# Approximate values from a learned model for known or invented materials (not simulated directly)

β-Al0.25In0.25Ga1.5O3/β-Al1.5Ga0.5O3 on β-Al0.5In0.25Ga1.25O3(001)
functional: an ML model of a dielectric-dependent hybrid with spin–orbit coupling
remark: this method failed a lab check
VBO (first layer relative to the second layer): 0.29 eV

Na0.5Ag0.5NbO3/KNbO3 on LiTaO3(001)
functional: an ML model of a dielectric-dependent hybrid with spin–orbit coupling
remark: this method failed a lab check
VBO (first layer relative to the second layer): 0.79 eV

junction between LaAlO3 and PbSnO3, pseudomorphic on NaNbO3(001)
functional: an ML model of a dielectric-dependent hybrid with spin–orbit coupling
remark: this method failed a lab check
VBO (first layer relative to the second layer): -0.62 eV

junction between PbSnO3 and CaHfO3, pseudomorphic on KTaO3(001)
functional: an ML model of a dielectric-dependent hybrid with spin–orbit coupling
remark: this method failed a lab check
VBO (first layer relative to the second layer): 0.83 eV

junction between LaSc0.75Al0.25O3 and SrSnO3, pseudomorphic on BaTiO3(001)
functional: an ML model of a dielectric-dependent hybrid with spin–orbit coupling
remark: this method failed a lab check
VBO (first layer relative to the second layer): 0.74 eV

junction between KTaO3 and K0.5Ag0.5Ta0.5Nb0.5O3, pseudomorphic on SrTiO3(001)
functional: an ML model of a dielectric-dependent hybrid with spin–orbit coupling
remark: this method failed a lab check
VBO (first layer relative to the second layer): -0.59 eV

junction between LaY0.75Al0.25O3 and LaIn0.75Sc0.25O3, pseudomorphic on PbSnO3(001)
functional: an ML model of a dielectric-dependent hybrid with spin–orbit coupling
remark: this method failed a lab check
VBO (first layer relative to the second layer): -0.15 eV

junction between β-AlGaO3 and β-Al0.75In0.5Ga0.75O3, pseudomorphic on β-Al0.25Ga1.75O3(−201)
functional: an ML model of a dielectric-dependent hybrid with spin–orbit coupling
remark: this method failed a lab check
VBO (first layer relative to the second layer): -0.50 eV

junction between Bi0.5La0.5GaO3 and BaTiO3, pseudomorphic on SrTiO3(001)
functional: an ML model of a dielectric-dependent hybrid with spin–orbit coupling
remark: this method failed a lab check
VBO (first layer relative to the second layer): 0.44 eV

β-Al0.5In0.25Ga1.25O3/β-AlGaO3 on β-In0.25Ga1.75O3(001)
functional: an ML model of a dielectric-dependent hybrid with spin–orbit coupling
remark: this method failed a lab check
VBO (first layer relative to the second layer): 0.15 eV

β-Al0.75Ga1.25O3/β-Al1.5In0.5O3 on β-Al0.5Ga1.5O3(010)
functional: an ML model of a dielectric-dependent hybrid with spin–orbit coupling
remark: this method failed a lab check
VBO (first layer relative to the second layer): 0.25 eV

junction between SrTi0.75Sn0.25O3 and CaZrO3, pseudomorphic on Ca0.5Pb0.5ZrO3(001)
functional: an ML model of a dielectric-dependent hybrid with spin–orbit coupling
remark: this method failed a lab check
VBO (first layer relative to the second layer): 0.60 eV

junction between KSb0.5Nb0.5O3 and SrGe0.75Zr0.25O3, pseudomorphic on LaYO3(001)
functional: an ML model of a dielectric-dependent hybrid with spin–orbit coupling
remark: this method failed a lab check
VBO (first layer relative to the second layer): -0.25 eV

β-Al0.75Ga1.25O3/β-Al1.25In0.25Ga0.5O3 on β-AlIn0.25Ga0.75O3(001)
functional: an ML model of a dielectric-dependent hybrid with spin–orbit coupling
remark: this method failed a lab check
VBO (first layer relative to the second layer): 0.16 eV

junction between β-Ga1.25Al0.75O3 and β-Al1.5In0.25Ga0.25O3, pseudomorphic on β-Al0.5Ga1.5O3(−201)
functional: an ML model of a dielectric-dependent hybrid with spin–orbit coupling
remark: this method failed a lab check
VBO (first layer relative to the second layer): 0.03 eV

junction between Bi0.5La0.5AlO3 and BiScO3, pseudomorphic on Ca0.5Pb0.5Zr0.5Ge0.5O3(001)
functional: an ML model of a dielectric-dependent hybrid with spin–orbit coupling
remark: this method failed a lab check
VBO (first layer relative to the second layer): -0.74 eV

Ba0.5Ca0.5HfO3/SrHf0.5Sn0.5O3 on KTaO3(001)
functional: an ML model of a dielectric-dependent hybrid with spin–orbit coupling
remark: this method failed a lab check
VBO (first layer relative to the second layer): 0.26 eV

junction between PbSnO3 and AgTaO3, pseudomorphic on KTa0.5Nb0.5O3(001)
functional: an ML model of a dielectric-dependent hybrid with spin–orbit coupling
remark: this method failed a lab check
VBO (first layer relative to the second layer): -0.06 eV

SrSnO3/SrZr0.5Hf0.5O3 on Ca0.5Pb0.5HfO3(001)
functional: an ML model of a dielectric-dependent hybrid with spin–orbit coupling
remark: this method failed a lab check
VBO (first layer relative to the second layer): -0.15 eV

β-Al1.5In0.5O3/β-Al0.75In0.25GaO3 on β-Al0.75Ga1.25O3(001)
functional: an ML model of a dielectric-dependent hybrid with spin–orbit coupling
remark: this method failed a lab check
VBO (first layer relative to the second layer): -0.19 eV

Sr0.5Pb0.5SnO3/LaAl0.25Sc0.75O3 on KTaO3(001)
functional: an ML model of a dielectric-dependent hybrid with spin–orbit coupling
remark: this method failed a lab check
VBO (first layer relative to the second layer): 0.48 eV

junction between Ca0.5Sr0.5HfO3 and Ba0.5Sr0.5Zr0.25Sn0.75O3, pseudomorphic on Ba0.5Ca0.5Sn0.75Ti0.25O3(001)
functional: an ML model of a dielectric-dependent hybrid with spin–orbit coupling
remark: this method failed a lab check
VBO (first layer relative to the second layer): 0.24 eV

junction between NaNb0.75Ta0.25O3 and SrGe0.25Ti0.75O3, pseudomorphic on Sr0.5Ca0.5HfO3(001)
functional: an ML model of a dielectric-dependent hybrid with spin–orbit coupling
remark: this method failed a lab check
VBO (first layer relative to the second layer): -0.11 eV

junction between PbTi0.25Zr0.75O3 and Ba0.5Ca0.5Zr0.25Hf0.75O3, pseudomorphic on LaSc0.75In0.25O3(001)
functional: an ML model of a dielectric-dependent hybrid with spin–orbit coupling
remark: this method failed a lab check
VBO (first layer relative to the second layer): 1.32 eV